These calculated values have been blurred a little, so none is exact.

For ScB2 on ZnS(110) (remark: this method failed its lab check), the Schottky barrier to the valence band at the approximate r²SCAN with HSE06 band edges level of theory is about 1.9 eV.
If approximate r²SCAN with HSE06 band edges is used for the Sc3CoC4–zinc telluride (001) interface (remark: this method failed its lab check), the resulting Schottky barrier to the valence band is 1.25 eV.
We consider the cubic scandium dodecaboride (110)/cubic zirconia(110) contact (remark: this method failed a lab check: a barrier's change between two metals on one substrate), for which the approximate r²SCAN+rVV10 with HSE06 band edges Schottky barrier to the valence band is 3.1 eV.
Question: For Ir3Tl in contact with a-SiO2 (remark: a learned potential made the glass; doubtful), what is the Schottky barrier to the valence band in approximate r²SCAN with HSE06 band edges? Answer: about 5.10 eV.
Estimated Schottky barrier to the valence band for Mo on AlGaN2(000-1) (remark: this method failed its lab check) (approximate r²SCAN with HSE06 band edges): about 2.66 eV.
For I4/mmm TiH2(101) on P63mc MgTe(11-20) (remark: this method failed a lab check: a barrier's change between two metals on one substrate), approximate r²SCAN+rVV10 with HSE06 band edges gives the Schottky barrier to the valence band as 2.0 eV.
Property: valence band discontinuity (barrier for holes); system: a-Ba0.8Ga0.2O0.94N0.1/4H-SiC (remark: a learned potential made the glass); approximate r²SCAN with hybrid band edges value: about 0.23 eV.
Q: What is the approximate r²SCAN+rVV10 with HSE06 band edges Schottky barrier to the valence band for the monoclinic Nb6C5(021)/cubic lead titanate (100) contact (remark: this method failed a lab check: a barrier's change between two metals on one substrate)? A: about 2.96 eV.
